Approximate values: calculated results with some random noise added.

For the Si0.75Ge0.25/Si(001) heterostructure with an interfacial Ge or Si atom replaced by C (1.69×10¹⁴/cm²) (remark: the alloy is an ordered stand-in), approximate HSE06 gives the change in the band discontinuities (Si0.75Ge0.25 minus silicon) as about 0.0 eV.
The approximate HSE06 functional places the (0/2-) CTL above the VBM for N_{O}–C_{Al} in α-Al2O3 (R-3c) at about 5.7 eV.
The approximate r2SCAN functional places the ideal work of separation with unrelaxed surfaces for largely disordered CdZn on amorphous HfO2 with 7 O/nm² between them (remark: a learned potential made the glass) at about 3.4 J m-2.
Estimated valence-band edge of the first layer above that of the second layer for the interface of Al0.75Ga0.25As0.5625Sb0.4375 with InP (substrate: InP(001)) (approximate HSE06 + SOC): about 0.6 eV.
